Surrogate-model predictions for materials that may not exist:

When the lanthanum zinc rhenium oxide La2ZnReO6 (Fm-3m) is calculated with ML-r²SCAN, the shear sound velocity is 2.83 km s⁻¹.
We ran ML-r²SCAN on Sr4CaB3N6 (Im-3m) and found that its shear sound velocity is 3.14 km s⁻¹.